# ML estimates for possibly hypothetical materials (not simulated directly)

With ML-r2SCAN+rVV10, we obtain for NiGe(001) on a ScAl3N4(010) [wurtzite (11-20)] substrate an interface dipole potential of 1.34 eV.